non-crystalline Ge0.73Al0.27O1.266N0.4 was studied in ML-r²SCAN+rVV10 (remark: a learned potential made the glass), where its Young's modulus (Y) equals 97 GPa.